crystal  theory  remark  Vt shift [V]
amorphous SiO2/HfO2 with an oxide layer of 75% Ho and 25% Ga  ML-DFT (r2SCAN)  a learned potential made the glass; this method failed a lab check; the HfO2 is largely crystalline  -0.265